# Predictions of a model fitted to DFT for possibly hypothetical materials (not simulated directly)

LaRe4P2 in P42/mnm by ML-DFT-r2SCAN => cohesive energy of the solid 6.55 eV atom⁻¹